Predictions of a model fitted to DFT for real and hypothetical materials (not first-principles results):

- non-crystalline zirconium niobium oxide (Nb/(Zr+Nb) = 0.42): ML-r2SCAN with HSE06's shift (remark: a learned potential made the glass; this method failed a lab check) refractive index at 633 nm 2.213
- non-crystalline B-Ru (27 at.% Ru, balance B, ρ = 2.279 g/cm³): ML-r2SCAN with HSE06's shift (remark: a learned potential made the glass; this method failed a lab check) refractive index at 633 nm 3.02
- non-crystalline phosphorus tantalum gallium oxide (P₀.₈₅Ta₀.₀₈Ga₀.₀₇O₂.₄₃): ML-r2SCAN with HSE06's shift (remark: a learned potential made the glass; this method failed a lab check) refractive index at 633 nm 1.602
- non-crystalline zirconium tantalum oxide (Zr₀.₇₇Ta₀.₂₃O₂.₁₁₅): ML-r2SCAN with HSE06's shift (remark: a learned potential made the glass; this method failed a lab check) refractive index at 633 nm 2.193
- non-crystalline barium silicon boron oxide (Si/(Ba+Si+B) = 0.31, B/(Ba+Si+B) = 0.28): ML-r2SCAN with HSE06's shift (remark: a learned potential made the glass; this method failed a lab check) refractive index at 633 nm 1.658
- non-crystalline zinc silicon oxide (Zn₀.₈₅Si₀.₁₅O₁.₁₅): ML-r2SCAN with HSE06's shift (remark: a learned potential made the glass; this method failed a lab check) refractive index at 633 nm 1.906
- amorphous Si67B33 oxynitride with 34% N: ML-r2SCAN with HSE06's shift (remark: a learned potential made the glass; this method failed a lab check) refractive index at 633 nm 1.629
- non-crystalline aluminum indium hafnium oxide (In/(Al+In+Hf) = 0.21, Hf/(Al+In+Hf) = 0.2): ML-r2SCAN with HSE06's shift (remark: a learned potential made the glass; this method failed a lab check) refractive index at 633 nm 1.853
- amorphous Sn52Zn34In14 oxide: ML-r2SCAN with HSE06's shift (remark: a learned potential made the glass; this method failed a lab check) refractive index at 633 nm 2.083
- non-crystalline Si-Zr-H (36 at.% Zr and 27 at.% H, balance Si, ρ = 2.403 g/cm³): ML-r2SCAN with HSE06's shift (remark: a learned potential made the glass; this method failed a lab check) refractive index at 633 nm 2.96
- non-crystalline SiBAlON (19.9 at.% Si, 12.4 at.% B, 7.6 at.% Al, 40.9 at.% O and 19.2 at.% N): ML-r2SCAN with HSE06's shift (remark: a learned potential made the glass; this method failed a lab check) refractive index at 633 nm 1.658
- non-crystalline B₀.₅₉C₀.₁₃₁N₀.₂₇₉:H (39 at.% H, ρ = 1.741 g/cm³): ML-r2SCAN with HSE06's shift (remark: a learned potential made the glass; this method failed a lab check) refractive index at 633 nm 2.046